At the ML-r2SCAN meta-GGA level, hexagonal Au7CuLa24Mg24Pd16 (space group P-62m, no. 189) shows a Drude plasma energy ħΩ_p of 2.30 eV.
At the ML-r2SCAN+rVV10 level, non-crystalline Se35S34Ge31 (remark: a learned potential made the glass) shows a formation energy E_f of -0.22 eV atom⁻¹.